These calculated values have been blurred a little, so none is exact.

Question: For monolayer WSi2N4 stacked on monolayer In2Se3-tet, what is the E_c(WSi2N4) - E_c(In2Se3-tet) in approximate r²SCAN+rVV10 with HSE06 band edges? Answer: 1.0 eV.
With the approximate DFT-r2SCAN functional, the E_seg per defect for the Ir Σ5(310) STGB with S_Ir at the loose site works out to about -2.3 eV.
In this work, the binding energy of the complex (N_O^3+ + V_Al^1+ ⇌ (N_O–V_Al)^4+, positive means attraction) for a defect pair of a N-on-O substitution and an Al vacancy in rhombohedral LaAlO3 (R-3c) (remark: the host may rearrange around N_O–v_Al(+4); the host may rearrange around v_Al(+1)) at the approximate PBE0 level is 7.2 eV.
The approximate DFT-r2SCAN result for the segregation energy from bulk In0.25Ga0.75As of Bi_As at the In0.25Ga0.75As/GaAs(001) interface (1.56×10¹⁴ cm⁻²) is about 0.0 eV.
The dopant segregation energy (interface minus Si bulk) obtained with approximate DFT-r2SCAN for an interfacial B_Ge or B_Si defect in the Si0.75Ge0.25/Si(110) heterostructure (1.19×10¹⁴ cm⁻²) (remark: the alloy is an ordered stand-in) is -0.1 eV.
The approximate DFT-HSE06 prediction for the barrier to migration along the (0 0 1) plane of interstitial Au diffusion in tetragonal SnO (q=+1) is about 0.75 eV.
The upper bound to the energy barrier for migration in three dimensions obtained with approximate DFT-r2SCAN for Si migration by the interstitial mechanism in GaN (P63mc, wurtzite, charge +4) (remark: In r2SCAN another form that isn't compact lies up to 0.1 eV below the one that the barrier counts from) is about 2.42 eV.
Evaluating the metastable ε(6+/5+) − E_v for a defect pair of a Mo-on-In substitution and a N-on-O substitution in cubic In2O3 with approximate DFT-HSE06 gives about 0.48 eV.
Note on Ti on Mo's site next to a vacancy of S in 2H-MoS2 (P63/mmc): E_rel (lowest found at r = 4.61 Å, q = -2, zero at the nearest pair) with approximate DFT-r2SCAN is about 0.3 eV.
For the C-doped a-Ti0.50Si0.50/Si contact (sample 11, dopant on Si site 1 in the film, coordination 6 Ti + 2 Si), the electron barrier height shift expected from approximate r²SCAN (VASP, relaxed) is 0.1 eV.
Approximate DFT-r2SCAN | P_As at the Al0.5Ga0.5As/GaAs(001) interface (1.56×10¹⁴ cm⁻²) | change in the band offsets of Al0.5Ga0.5As relative to GaAs | about 0.0 eV
For a chalcopyrite ZnSnSb2(100)/chalcopyrite CuAlTe2(110) heterostructure, we find the approximate r²SCAN+rVV10 with HSE06 band edges E_v(ZnSnSb2) - E_v(CuAlTe2) to be about 0.45 eV.
At the approximate PBE0 level, the ε(1-/3-) − E_v for a vacancy of Hf next to interstitial H in HfSiO4 (I41/amd) is about 2.21 eV.
Q: What is the approximate DFT-r2SCAN highest transition-state energy among solute hops for the S–vacancy pair moving on the O sublattice in rock-salt MgO (q=0)? A: 4.71 eV.
In the case of a rhombohedral Sb2Te3(0001)/rhombohedral Bi2Te2Se(0001) heterostructure, the E_v(Sb2Te3) - E_v(Bi2Te2Se) from approximate r²SCAN+rVV10 with HSE06 band edges is 0.80 eV.
The approximate PBE0 number for the binding energy of the complex (H_i^1+ + H_i^1+ ⇌ (H_i–H_i)^2+, positive means attraction) of a defect pair of an interstitial H atom and an interstitial H atom in ZrSiO4 (I41/amd) is about -0.39 eV.
